Surrogate-model predictions

Task: estimate the ML-r²SCAN+rVV10 result for cubic TmIn3(100) on top of hexagonal La10Si8O3(10-10).
Answer: work of separation per unit area 1.79 J/m2

Task: estimate the ML-r²SCAN+rVV10 result for the Cr(110)/HfSi(111) interface (remark: this method has passed no lab check, and failed one on pairs that react).
Answer: interface separation energy 3.6 J/m2

Q: What does ML-r²SCAN+rVV10 give for tetragonal Ni2B(101) on top of tetragonal CsAgO(100) (remark: this method failed a lab check: work of separation)?
A: The work of separation per unit area is 0.94 J/m2.

Task: estimate the ML-r²SCAN+rVV10 result for the AgMg(110)/Si2N2O(110) interface (remark: this method failed its lab check).
Answer: interface separation energy 1.9 J/m2